Surrogate-model predictions

We ran ML-r2SCAN+rVV10 on hexagonal V2AlC (0001) on top of AuCu3-type TmIn3 (111) and found that its work of separation is 3.3 J/m².